# Approximate values from a learned model for materials that may not exist

Within ML-r2SCAN+rVV10 with HSE06 band edges, a Mg_{Al} center in Al2CuAgS4 in I-4 (remark: further charges may be stable) is found to have a transition level below conduction band (0/-1) of 2.69 eV.
Within ML-r2SCAN meta-GGA, Ru4Al16Sc2Er3 in P-42m is found to have a colour CIELAB (L*) of 77.5.
Within ML-r2SCAN meta-GGA, Sc2Mg3N4 in Pmn21 (at T = 300 K) is found to have a lattice thermal conductivity (c) of 13.3 W/(m K).
Within ML-r2SCAN meta-GGA, CaPtAl in P63mc is found to have a formation energy with spin-orbit coupling of -0.95 eV/atom.
Within ML-r2SCAN meta-GGA, Zn11Ca in I41/amd is found to have a lowest plasma frequency of 3.91 eV.
Te3Ru4SO20 in P4/n was studied in ML-r2SCAN+rVV10 shifted to the HSE06 gap, where its refractive index at 589 nm (across c) equals 3.15.
V6Mg11O26 in P-1 was studied in ML-r2SCAN+U, where its lead of parallel spins over the best other order equals 0 meV per magnetic atom.
SrP2O6 (strontium metaphosphate) in P21/c was studied in ML-r2SCAN shifted to the HSE06 gap + SOC, where its onset of direct absorption at 10 per μm equals 8.70 eV.
Pd2LaP2 in P4/nmm was studied in ML-r2SCAN meta-GGA, where its lowest plasmon equals 15.5 eV.
Within ML-r2SCAN+rVV10 shifted to the HSE06 gap, CuKCsAs in P21/m is found to have a refractive index at 589 nm (along c) of 3.20.
Al2Zn3Ti2 in C2/m was studied in ML-r2SCAN meta-GGA, where its resistivity times mean free path along best axis equals 14.8 ×10⁻¹⁶ Ω m².
Ba3Sr21Gd7ScSb24 in P-1 was studied in ML-r2SCAN+rVV10, where its vibrational free energy (200 K) equals -21.3 meV/atom.
Within ML-r2SCAN+rVV10 shifted to the HSE06 gap, Ca2PoCl2 in R-3m is found to have a refractive index at 589 nm (across c) of 2.25.
Within ML-r2SCAN meta-GGA, Os2Ca in P63/mmc is found to have an interband ε2 (3 eV) of 15.5.
Within ML-r2SCAN meta-GGA, YCo4Al in Cmmm is found to have a colour CIELAB (L*) of 80.7.
Within ML-r2SCAN meta-GGA, IrCoZrSc in F-43m is found to have a log moment slope with log volume of 1.20.
Ir2Mg11N10 in Cm was studied in ML-r2SCAN meta-GGA, where its elastic constant (C11) equals 206 GPa.
Within ML-r2SCAN meta-GGA, La2FePd2 in P2/m is found to have a mean sound speed of 1.74 km/s.
GaHF4 in P21/m was studied in ML-r2SCAN+rVV10, where its estimated least direct gap with spin-orbit coupling equals 6.66 eV.
Within ML-r2SCAN meta-GGA, Pd2GaTe2 in Ibam is found to have a resistivity times mean free path along best axis of 16.9 ×10⁻¹⁶ Ω m².
Within ML-r2SCAN meta-GGA, Ta2Tl3CuSb6O24 in Cmmm is found to have a magnetisation of 0.007 T.
Ta3Mn13Ge2W3C6 in Pm was studied in ML-r2SCAN meta-GGA, where its Debye temperature equals 456 K.
TaY3Se7 in P-1 was studied in ML-r2SCAN meta-GGA, where its Debye temperature of the mean phonon frequency equals 260 K.
Within ML-HSE06 hybrid DFT, EuSrH2Cl2 in P4mm is found to have an estimated least direct gap of 2.71 eV.